Crystal & Space group & Theory & Result \\
\hline
triclinic O$_5$Rb$_4$W & No. 2 & ML-r2SCAN, averaged at 300 K, over all directions & average hole effective mass 19 mₑ \\
tetragonal O$_7$Te$_2$Y$_2$ & No. 88 & ML-r2SCAN+U & effective hole mass 2.0 mₑ \\
monoclinic Np$_2$Rb$_3$S$_6$Tl & No. 12 & ML-r2SCAN+rVV10 & effective hole mass 2.7 mₑ \\
orthorhombic B$_2$NbO$_6$Tl & No. 33 & ML-DFT (r2SCAN) & effective hole mass 4 mₑ \\